amorphous Si₅₇Se₄₀As₃ was studied in ML-r²SCAN (remark: a learned potential made the glass), where its static dielectric constant equals 9.0.